Neural-network predictions for possibly hypothetical materials (not simulated directly)

Calculations on Sr9In4GeTe6S7 (C2/c) with ML-r2SCAN+rVV10 yield a mh* of 0.99 m_e.
Calculations on K2RuNb3O11 (P1) with ML-r²SCAN yield a mh* of 6.3 m_e.
Calculations on C4H9CuNO3 (P21/c) with ML-r2SCAN+rVV10 yield a mh* of 14.4 m_e.
Calculations on Sr2CaMoO6 (strontium calcium molybdenum oxide) (R32) with ML-r²SCAN yield a mh* of 3.9 m_e.